At the ML-r2SCAN+U level, monoclinic SrCe3Ba4O12 (P21/c, no. 14) shows an E_form of -3.19 eV per atom. According to ML-DFT (r2SCAN), a-Sn–Zn–W–O (17.3 at.% Sn, 12 at.% Zn, 6 at.% W and 64.7 at.% O) (remark: a learned potential made the glass) has a static relative permittivity of 14.8.